Estimates, from a fitted model

compound | ML-estimated indentation hardness [gigapascals]
tin oxide (Sn8O11) is 4.33
TaH4ClO4 is 1.55
MnCo0.9Pb0.1 intermetallic is 6.2
Pt0.15Ni0.045Cu0.105Te0.7 is 1.68
europium lanthanum oxide (Eu0.3La1.7O3) is 7.1
strontium titanium molybdenum oxide (SrTiMoO5) is 7.5
V5SiO2 is 11.1
CdAgPPd2S5 is 2.65
Dy2B3Sb3P2 is 7.8
orthorhombic yttrium hafnium boride (YHfB4) (Pbam, #55) is 18.0
Nb6Nd2Ca6SeO23 is 7.0
AlFCrFeNi is 4.98
Cs2Ti intermetallic is 0.493
nickel boride (Ni3B4) is 18.7
calcium zinc silicide (CaZnSi) is 4.08
chromium iron boride (Cr2FeB2) is 14.6
Ho2Ti3Si4HgC2 is 6.5
rhombohedral SnMn5 intermetallic (R32, #155) is 4.46
ErCuB4 is 20.2
zirconium barium oxide (Zr3Ba3O) is 2.11
gadolinium iron sulfide (Gd3Fe5S12) is 2.53
HfCu5Si2 (P63/mmc) is 6.2
Bi2Te0.75Se2.25 is 1.13
cubic NiCoMnTi4Ge (Pm-3m, #221) is 7.7